Estimated by a model fitted to DFT

Q: What does surrogate HSE give for Nb on Ga's site next to interstitial Cu in β-Ga2O3 (C2/m) (remark: shallow levels aren't counted)?
A: The transition level above valence band (+2/+1) is 3.06 eV.

Task: estimate the ML-estimated HSE result for a pair made of a tin atom occupying a silicon lattice site and a zinc atom occupying a silicon lattice site (Sn_Si–Zn_Si) in zinc-blende Si0.5Ge0.5 (F-43m, cubic) (alloy in an ordered configuration).
Answer: binding energy (positive if they attract) (between neutral defects) 0.1 eV

Q: What does ML-estimated HSE give for a pair made of an indium atom occupying an aluminum lattice site and a tantalum atom occupying an aluminum lattice site (In_Al–Ta_Al) in alpha-Al2O3?
A: The binding energy (positive if they attract) (between neutral defects) is 0.35 eV.

Q: What does surrogate HSE give for a pair made of an yttrium atom occupying a hafnium lattice site and the iron interstitial (Y_Hf–Fe_i) in ordered Hf0.5Zr0.5O2 (Pc, monoclinic) (alloy in an ordered configuration) (remark: shallow levels aren't counted)?
A: The transition level below conduction band (+2/+1) is 3.56 eV.